Machine-learning estimates, not calculations

formula & symmetry & case & theory & remark & result \\
\hline
zinc-blende CdTe & - & La on the Cd sublattice and the I-on-Te substitution on neighbouring sites & ML-estimated HSE06 & - & binding energy of the +2 complex -0.22 eV \\
c-Si & - & Al at a site normally held by Si and substitutional Pd on the Si site side by side & estimated HSE06 & - & energy lowering upon pairing, Al_Si(-1) + Pd_Si(+2) → Al_Si–Pd_Si(+1) 1.25 eV \\
monoclinic HfO2 & P21/c & single Cr interstitial and Sc substituting for Hf on neighbouring sites & ML-estimated HSE06 & shallow levels aren't counted & thermodynamic charge transition level (+1/0) from the valence band 3.11 eV \\
zinc-blende GaP & - & S on P's site next to Zr on Ga's site & ML-HSE06 & - & binding energy (positive if they attract) (between neutral defects) 0.98 eV \\